Rough figures, taken from calculations and perturbed at random

- monoclinic HfO2 (P21/c, #14), substitutional S impurity at the O site (SO): approximate HSE charge-state transition level (2+/0) referenced to the VBM 1.77 eV
- α-Al2O3, La–Y defect pair (LaAl–YAl): approximate HSE (remark: some electrons of La_Al–Y_Al(-2) may be the host's own) charge-state transition level (-/2-) referenced to the VBM 7.4 eV